At the ML-r2SCAN level, Y₂Mg₂ScMn₃AlS₉ (Pm) shows a second-order elastic constant C13 of 50 GPa.
At the ML-r2SCAN level, Hf₂LaB₁₈ (P4/mmm) shows a second-order elastic constant C13 of 49 GPa.